Estimates for ideal, clean interfaces

* Fm-3m Pt(111) on Fd-3m Lu2Sn2O7(110): ML-predicted r²SCAN+rVV10 (remark: this method failed a lab check: work of separation) separation work 1.3 J/m2
* MnAl(001) on top of LaCd(111): ML-predicted r²SCAN+rVV10 separation work 2.3 J/m2
* SiGe(110) on top of Pb2O3(100): ML-predicted r²SCAN+rVV10 separation work 2.2 J/m2
* I4/mcm Mo5Si3(110) on Fm-3m ZrC(100): ML-predicted r²SCAN+rVV10 separation work 3.5 J/m2
* NiBr2(0001) on top of cubic GeTe(111): ML-predicted r²SCAN+rVV10 separation work 0.2 J/m2
* Ti5Si3(10-10) on top of InOF(101): ML-predicted r²SCAN+rVV10 (remark: this method failed a lab check: work of separation) separation work 3.5 J/m2
* WN(10-10) on top of PbO(100): ML-predicted r²SCAN+rVV10 (remark: this method failed a lab check: work of separation) separation work 0.5 J/m2
* LiI(100) on top of GaSb(100): ML-predicted r²SCAN+rVV10 separation work 0.4 J/m2
* YSb(100) on top of hexagonal La(0001): ML-predicted r²SCAN+rVV10 separation work 1.6 J/m2
* LaCuOSe(100) on top of CaBr2(010): ML-predicted r²SCAN+rVV10 separation work 0.4 J/m2
* CoSi2(111) on top of KCl(100): ML-predicted r²SCAN+rVV10 (remark: this method failed a lab check: work of separation) separation work 0.4 J/m2
* NbIr(101) on top of RbErO2(0001): ML-predicted r²SCAN+rVV10 (remark: this method failed a lab check: work of separation) separation work 0.4 J/m2
* P-6m2 LiPd(0001) on I4/mmm Sr4As2O(101): ML-predicted r²SCAN+rVV10 (remark: this method failed a lab check: work of separation) separation work 1.4 J/m2
* I4/mcm Fe2B(001) on R-3m Bi2Te2Se(0001): ML-predicted r²SCAN+rVV10 (remark: this method failed a lab check: work of separation) separation work 1.7 J/m2
* WB2(0001) on top of HfB12(111): ML-predicted r²SCAN+rVV10 separation work 8.5 J/m2
* Tb(0001) on top of Ta2C(01-11): ML-predicted r²SCAN+rVV10 separation work 3.1 J/m2
* baddeleyite-type HfO2(111)–CuPd(110) interface: ML-predicted r²SCAN+rVV10 (remark: this method failed a lab check: a work of adhesion's change between two substrates) ideal work of separation (W_sep) 1.2 J/m2
* PtCoO2(01-12) on top of TbZn(110): ML-predicted r²SCAN+rVV10 separation work 3.4 J/m2
* Mo2GaC(0001) on top of YAlO3(110): ML-predicted r²SCAN+rVV10 (remark: this method failed a lab check: work of separation) separation work 1.8 J/m2
* Nb2GaC(0001) on top of BaCu2O2(100): ML-predicted r²SCAN+rVV10 (remark: this method failed a lab check: work of separation) separation work 2.2 J/m2
* RbHoS2(0001) on top of PrOCl(001): ML-predicted r²SCAN+rVV10 separation work 0.2 J/m2
* MoSi2(101) on top of cubic GeTe(100): ML-predicted r²SCAN+rVV10 (remark: this method failed a lab check: work of separation) separation work 1.5 J/m2
* Fm-3m GdSb(100) on I4/m Ba2CaWO6(110): ML-predicted r²SCAN+rVV10 (remark: this method failed a lab check: work of separation) separation work 1.4 J/m2
* ZnO2H2(001) on top of BeSiN2(010): ML-predicted r²SCAN+rVV10 separation work 2.6 J/m2
* ThN(111) on top of HoTe(100): ML-predicted r²SCAN+rVV10 separation work 1.7 J/m2
* YPd3(110) on top of CaB2O4(001): ML-predicted r²SCAN+rVV10 (remark: this method failed a lab check: work of separation) separation work 0.8 J/m2
* HoTl(111) on top of Fe3C(010): ML-predicted r²SCAN+rVV10 separation work 3.1 J/m2
* GaF3(01-12) on top of Si2N2O(110): ML-predicted r²SCAN+rVV10 separation work 1.9 J/m2
* CoSn(0001) on top of RuGa2(001): ML-predicted r²SCAN+rVV10 (remark: this method failed a lab check: work of separation) separation work 4 J/m2
* BaWO4(001) on top of Cu2HgGeS4(001): ML-predicted r²SCAN+rVV10 separation work 0.6 J/m2
* IrGe4(0001) on top of ZnO(0001)B: ML-predicted r²SCAN+rVV10 (remark: this method failed a lab check: work of separation) separation work 2 J/m2
* Nb21S8(100) on top of TaAs2(10-1): ML-predicted r²SCAN+rVV10 separation work 2.5 J/m2